Estimated by a model fitted to DFT

| formula | functional | remark | result |
|---|---|---|---|
| Sc$_2$C(0001)/NdCd(100) interface | surrogate r2SCAN+rVV10 | - | work per unit area to separate the interface into two free surfaces 2.2 J/m² |
| YSe(100)/Mo$_2$GaC(0001) interface | surrogate r2SCAN+rVV10 | - | work per unit area to separate the interface into two free surfaces 2.2 J/m² |
| Rb$_2$HgO$_2$(001)/trigonal La$_2$O$_3$(0001) interface | surrogate r2SCAN+rVV10 | - | work per unit area to separate the interface into two free surfaces 0.2 J/m² |
| Pd(111) deposited on N-terminated TaN(0001) (tungsten carbide type) | surrogate r2SCAN+rVV10 | this method has passed no lab check, and failed one on pairs that react | reversible work per unit area to separate the interface into two free surfaces 2.5 J/m² |